| compound | symmetry | theory | remark | result |
|---|---|---|---|---|
| β-Ga1.25Al0.75O3/β-Lu2O3 heterojunction, (−201) orientation, at the in-plane lattice constant of β-Al0.5In0.25Ga1.25O3 | - | an ML model of a dielectric-dependent hybrid + spin-orbit coupling | this method failed a lab check | conduction band offset E_c(β-Lu2O3) − E_c(β-Al0.75Ga1.25O3) 1.24 eV |
| TiSnGe2Se6 | R3, rhombohedral | ML-r²SCAN | - | static relative permittivity 24.6 |